Estimates, from a fitted model

Columns: ML-estimated band gap [electron-volts]; ML-estimated T_m [K]
WSnNa2O6: 3.4, 1593
Hg3PSe4I: 2.2, 757
CsPr2K3Te4.5Se0.5: 1.8, 1241
K2Nd2Ti2.82Mn0.18O10: 3.0, 1757
AgZrKS3: 1.9, 1252
EuRbCl3: 3.0, 1018
K1.4Rb0.6NbF7: 5.9, 686
K0.5Cd0.4Ge1.6Ga0.5N3: 2.9, 1620